Short answer: ML-estimated dielectric constant of Ce2Sm2N4O is 35.